| formula | symmetry | system | theory | median mean free path of heat-carrying phonons [nm] |
|---|---|---|---|---|
| La3CeTa4O16 | P2/c | at 300 K | ML-DFT (r2SCAN) | 28.0 |